Estimated by a model fitted to DFT

Within surrogate HSE06, N on O's site next to interstitial F in alpha-Al2O3 [R-3c] (remark: shallow levels aren't counted) is found to have an E(0/-1) - E_VBM of 3.03 eV. Within surrogate HSE06, a defect pair of substitutional selenium and vanadium in an interstitial position in diamond cubic elemental silicon [Fd-3m, #227] (remark: shallow levels aren't counted) is found to have an E(+1/0) - E_VBM of 0.97 eV. Within ML-predicted HSE06, a defect pair of silver substituting for silicon and fluorine substituting for carbon in 4H-carborundum [P6_3mc, #186] (remark: shallow levels aren't counted) is found to have an E(+1/0) - E_VBM of 1.11 eV. Within ML-HSE06, C on Ge's site next to interstitial Fe in diamond-cubic Ge [Fd-3m] (remark: shallow levels aren't counted) is found to have an E(+1/0) - E_VBM of 0.47 eV.